Machine-learning estimates, not calculations

Formula  Method  Remark  Result
Zn(0001) on WB(110) (α-MoB structure)  ML-predicted r²SCAN+rVV10  this method has passed no lab check, and failed one on pairs that react  ideal work of separation (W<sub>sep</sub>) 2.14 J m⁻²
orthorhombic V<sub>6</sub>Si<sub>5</sub>(011)/β′-NbRu(101) interface  ML-predicted r²SCAN+rVV10  -  separation work 4 J m⁻²